Surrogate-model predictions

## tetragonal Pd4Se(001)/orthorhombic Pd3B(001)
ML-estimated r2SCAN+rVV10 results
work of separation per unit area: 3.31 J m⁻²

## cubic TmAu(100)/rutile RuO2(101)
ML-estimated r2SCAN+rVV10 results
work of separation per unit area: 4.59 J m⁻²